Machine-learning estimates, not calculations

When Sc on Zn's site next to a vacancy of Zn in wurtzite ZnO (space group P63mc) is calculated with ML-HSE06, the charge-neutral pair binding energy is 2.54 eV.

When interstitial Ga next to interstitial Li in alpha-GaN is calculated with ML-HSE06, the energy gain upon Ga_i(+1) + Li_i(+1) → Ga_i–Li_i(+2) is -0.11 eV.

We ran surrogate HSE06 on the Ga_Zr substitutional defect as a nearest neighbour of substitutional P on the O site in monoclinic ZrO2 (space group P21/c) and found that its charge-neutral pair binding energy is 3.49 eV.

When Lu substituting for Hf paired with substitutional P on the Hf sublattice in monoclinic HfO2 is calculated with ML-HSE06, the binding energy evaluated at the conduction band's bottom is -0.38 eV.

When Al at a site normally held by C and the Ca_Si substitutional defect side by side in 4H-SiC is calculated with ML-estimated HSE06, the binding energy for E_F pinned at mid-gap is 1.05 eV.

When a complex of Se substituting for As and the Si-on-As substitution at nearest-neighbour separation in zinc-blende BAs is calculated with estimated HSE06, the binding energy (positive if they attract) (Se_As(+1) + Si_As(-1) → Se_As–Si_As(0)) is 0.43 eV.

When the nearest-neighbour pair of Na occupying one Ga site and the Li_i defect in β-Ga2O3 is calculated with surrogate HSE06, the binding energy associated with Na_Ga(+1) + Li_i(+1) → Na_Ga–Li_i(+2) is 0.27 eV.

We ran estimated HSE06 on the first-neighbour pair formed by F at an interstitial site and one As atom in place of a host Sn atom in litharge-type SnO and found that its pair binding energy for a Fermi level at the valence band's top is 0.17 eV.

When a single O vacancy next to one Li atom in an interstitial position in α-quartz SiO2 (space group P3221) is calculated with surrogate HSE06, the binding energy evaluated at the conduction band's bottom is 0.85 eV.

When a complex of the S-on-O substitution and the Ti_Al substitutional defect at nearest-neighbour separation in θ-Al2O3 is calculated with ML-HSE06, the fixed-charge binding energy (q = +3) is -0.97 eV.

We ran ML-predicted HSE06 on Li at an interstitial site next to the Se-on-Ge substitution in diamond-cubic Ge (space group Fd-3m) and found that its fixed-charge binding energy for Se_Ge(+2) + Li_i(+1) → Se_Ge–Li_i(+3) is -0.55 eV.

When Fe on Al's site next to Ta on Al's site in wurtzite AlN is calculated with ML-HSE06, the equilibrium binding energy at the conduction band's bottom is 0.4 eV.

We ran ML-HSE06 on the Ti_B-Zn_B complex in bulk hexagonal BN and found that its binding energy for Ti_B(+1) + Zn_B(0) → Ti_B–Zn_B(+1) is 0.65 eV.

We ran ML-HSE06 on a complex of the vanadium interstitial and a substitutional silver atom in diamond cubic silicon and found that its binding energy (positive if they attract) (Ag_Si(-1) + vanadium_i(0) → Ag_Si–vanadium_i(-1)) is 1.91 eV.

We ran ML-estimated HSE06 on the Be_Hf-P_O complex in HfSiO4 (space group I41/amd) and found that its charge-conserving binding energy for Be_Hf(-2) + P_O(0) → Be_Hf–P_O(-2) is 1.21 eV.

We ran surrogate HSE06 on In on W's site next to O on S's site in 2H-WS2 (space group P63/mmc) and found that its neutral-state association energy is 0.41 eV.

We ran estimated HSE06 on a B_In substitution next to substitutional N on the O sublattice in bixbyite In2O3 and found that its reaction energy gain for B_In(0) + N_O(+2) → B_In–N_O(+2) is 1.78 eV.

When the Y_Ga-V_As complex in zinc-blende GaAs is calculated with surrogate HSE06, the pair binding energy (Y_Ga(0) + v_As(-1) + e⁻ → Y_Ga–v_As(-2)) is 0.86 eV.

When a Re atom occupying a Ga site beside Be on the Ga site in zinc-blende GaP is calculated with ML-predicted HSE06, the binding energy (positive if they attract) (Be_Ga(-1) + Re_Ga(0) → Be_Ga–Re_Ga(-1)) is 0.06 eV.

We ran estimated HSE06 on a vacancy left by a missing N atom and substitutional Zn on the Si site side by side in beta-Si3N4 and found that its binding energy (positive if they attract) (between neutral defects) is 4.82 eV.

We ran ML-HSE06 on a complex of a single C interstitial and As substituting for Si at nearest-neighbour separation in zinc-blende SiGe (an ordered alloy) and found that its binding energy (positive if they attract) (As_Si(+1) + C_i(-1) → As_Si–C_i(0)) is 0.59 eV.

We ran ML-estimated HSE06 on a complex of C on the Zn sublattice and Sn at a site normally held by Zn at nearest-neighbour separation in ZnTe (space group F-43m) and found that its defect-pair binding energy for C_Zn(0) + Sn_Zn(0) → C_Zn–Sn_Zn(0) is 0.52 eV.

We ran ML-HSE06 on a nearest-neighbor pair of W substituting for La and Cl at an O site in hexagonal La2O3 (space group P-3m1) and found that its energy released by the reaction Cl_O(+1) + W_La(-1) → Cl_O–W_La(0) is 1.02 eV.